Machine-learning estimates, not calculations

surrogate HSE06 run on θ-Al2O3 (C2/m), Sr_Al-V_Al complex (remark: shallow levels aren't counted) finished: E_C − ε(-3/-4) = 3.37 eV